Surrogate-model predictions

BaHCl (001) deposited on Ba$_{3}$P$_{4}$ (010) by surrogate r2SCAN+rVV10 → work of separation 0.31 J/m²